{"formula": "Li4LaTaTl2O9", "sg": "R3m, rhombohedral", "xc": "ML-r2SCAN+SOC", "r2SCAN band gap with spin-orbit coupling [eV]": 1.68}
{"formula": "Ti6RhIn2", "sg": "P-62m, hexagonal", "xc": "ML-DFT (r2SCAN)", "daylight transmittance of a 10 nm film [%]": 25.0}
{"formula": "PrHF2", "sg": "C2/m, monoclinic", "xc": "ML-r2SCAN+rVV10", "Young's modulus E [GPa]": 106}
{"formula": "Zn2Ge3O8", "sg": "P4332", "xc": "ML-r2SCAN shifted to the HSE06 gap", "predicted absorption threshold measured from the band-gap energy [eV]": 0.201}
{"formula": "Sr2Ge (010) grown on ZnP2 (001)", "xc": "ML-r2SCAN+rVV10", "shortest interfacial contact distance [Å]": 2.44}
{"formula": "gallium(III) arsenide", "sg": "P6_3mc, hexagonal", "case": "Mn_Ga defect, defect formation energy minimized over growth conditions", "xc": "ML-r2SCAN with HSE06 band edges", "remark": "further charges may be stable", "formation energy E_f of the defect with charge -1 for a Fermi level at the top of the valence band [eV]": 1.00}
{"formula": "SiNi3SbTeAu2", "sg": "P-4m2, tetragonal", "xc": "ML-DFT (r2SCAN)", "Re ε_r at 633 nm wavelength": -1.5}
{"formula": "La2InSb", "sg": "Cmcm, orthorhombic", "xc": "ML-DFT (r2SCAN)", "reflectance at a wavelength of 550 nm [%]": 42.2}
{"formula": "Cs2NaSbCl6", "sg": "Fm-3m", "xc": "ML-r2SCAN+rVV10", "mass per unit volume [g/cm³]": 3.40}
{"formula": "Cr2S2O9", "sg": "Cc, monoclinic", "xc": "ML-DFT (r2SCAN)", "highest e_31,f under substrate clamping [C m⁻²]": 0.349}
{"formula": "MoOS", "sg": "P-6m2, hexagonal", "xc": "ML-r2SCAN+rVV10 and r2SCAN", "polaron effective mass m_p* (holes) [m_e]": 0.76}
{"formula": "ordered GaP0.125As0.875", "sg": "F-43m, cubic", "xc": "ML-DFT (r2SCAN)", "largest longitudinal piezoelectric charge coefficient [pC/N]": 2.4}